Surrogate-model predictions for known or invented materials (not simulated directly).

According to ML-r2SCAN+rVV10, an orthorhombic BaSiO3(001)/cubic Si(100) junction has a dipole-induced potential shift at the interface of -3.23 eV. At the ML-r2SCAN+rVV10 level, Fd-3m ZrMo2(110) on P-43m Cu3NbS4(100) shows a dipole-induced potential shift at the interface of -0.66 eV. According to ML-r2SCAN+rVV10, Fm-3m NaI(110) on I41/a SrAu2O4(112) has a dipole-induced potential shift at the interface of -1.12 eV. According to ML-r2SCAN+rVV10, a hexagonal WS2(0001)/orthorhombic PbZrO3(100) junction has a dipole-induced potential shift at the interface of -0.11 eV. According to ML-r2SCAN+rVV10, a cubic Cs2SnCl6(111)/trigonal AgScSe2(0001) junction, coincidence cell 2 has a dipole-induced potential shift at the interface of -0.12 eV. At the ML-r2SCAN+rVV10 level, an orthorhombic Cu2SnTe3(010)/cubic NaI(100) junction shows a dipole-induced potential shift at the interface of 0.19 eV. According to ML-r2SCAN+rVV10, a hexagonal InN(11-20)/tetragonal CaHCl(001) junction, coincidence cell 2 has a dipole-induced potential shift at the interface of 0.04 eV. At the ML-r2SCAN+rVV10 level, a tetragonal MnPt(001)/cubic Y3Al5O12(100) junction shows a dipole-induced potential shift at the interface of 1.06 eV. At the ML-r2SCAN+rVV10 level, a rhombohedral MoS2(0001)/cubic Si(111) junction shows a dipole-induced potential shift at the interface of 0.36 eV. According to ML-r2SCAN+rVV10, a trigonal HfS2(0001)/tetragonal ZrO2(001) junction has a dipole-induced potential shift at the interface of -0.25 eV. At the ML-r2SCAN+rVV10 level, a monoclinic Ni3Sn4(20-1)/cubic LiCl(100) junction shows a dipole-induced potential shift at the interface of 0.65 eV. At the ML-r2SCAN+rVV10 level, a trigonal Se(10-10)/tetragonal CuInS2(110) junction shows a dipole-induced potential shift at the interface of -0.52 eV. At the ML-r2SCAN+rVV10 level, a rhombohedral RhF3(0001)/cubic BeS(110) junction, coincidence cell 2 shows a dipole-induced potential shift at the interface of 0.89 eV. At the ML-r2SCAN+rVV10 level, a cubic Au(111)/cubic Cs2SnCl6(100) junction shows a dipole-induced potential shift at the interface of 1.03 eV. According to ML-r2SCAN+rVV10, a tetragonal PbClF(001)/tetragonal Sr3Ti2O7(001) junction has a dipole-induced potential shift at the interface of 0.50 eV. According to ML-r2SCAN+rVV10, an orthorhombic Ca2GeO4(100)/rhombohedral Fe2O3(10-11) junction has a dipole-induced potential shift at the interface of -2.73 eV. At the ML-r2SCAN+rVV10 level, a rhombohedral CaCO3(10-14)/cubic AlSb(110) junction shows a dipole-induced potential shift at the interface of -1.47 eV. At the ML-r2SCAN+rVV10 level, an orthorhombic Bi2MoO6(100)/orthorhombic RuAl2(101) junction shows a dipole-induced potential shift at the interface of 0.24 eV. At the ML-r2SCAN+rVV10 level, R-3c Ti2O3(11-20) on P-3m1 Ge2Sb2Te5(0001) shows a dipole-induced potential shift at the interface of -0.37 eV. At the ML-r2SCAN+rVV10 level, a cubic GaP(110)/tetragonal CaHI(001) junction shows a dipole-induced potential shift at the interface of 0.13 eV. At the ML-r2SCAN+rVV10 level, a cubic NdCd(100)/trigonal La2O3(0001) junction shows a dipole-induced potential shift at the interface of 1.00 eV. At the ML-r2SCAN+rVV10 level, a hexagonal CdSe(11-20)/cubic BaTe(100) junction shows a dipole-induced potential shift at the interface of 1.24 eV. At the ML-r2SCAN+rVV10 level, a hexagonal Zr(0001)/rhombohedral SnSb2Te4(0001) junction shows a dipole-induced potential shift at the interface of 0.01 eV. At the ML-r2SCAN+rVV10 level, a tetragonal TaAs(103)/cubic SnTe(100) junction shows a dipole-induced potential shift at the interface of 0.54 eV. According to ML-r2SCAN+rVV10, a tetragonal CuMnAs(001)/cubic AgCl(100) junction has a dipole-induced potential shift at the interface of -0.09 eV. At the ML-r2SCAN+rVV10 level, a cubic LaRu2(100)/trigonal La2O3(0001) junction shows a dipole-induced potential shift at the interface of 0.85 eV. According to ML-r2SCAN+rVV10, a cubic BeTe(110)/tetragonal InGaSb2(100) [zincblende (110)] junction has a dipole-induced potential shift at the interface of 0.15 eV. At the ML-r2SCAN+rVV10 level, a hexagonal ZrB2(11-20)/tetragonal CuInSe2(101) junction shows a dipole-induced potential shift at the interface of -0.78 eV. According to ML-r2SCAN+rVV10, an orthorhombic CaTiO3(010)/tetragonal MgGeP2(110) junction has a dipole-induced potential shift at the interface of -1.20 eV. According to ML-r2SCAN+rVV10, a hexagonal AgCoO2(0001)/tetragonal GeO2(110) junction has a dipole-induced potential shift at the interface of -1.69 eV. At the ML-r2SCAN+rVV10 level, a cubic InP(110)/tetragonal CuPN2(110) junction shows a dipole-induced potential shift at the interface of -0.57 eV. According to ML-r2SCAN+rVV10, a tetragonal LaOF(101)/rhombohedral NaN3(01-12) junction has a dipole-induced potential shift at the interface of 0.46 eV.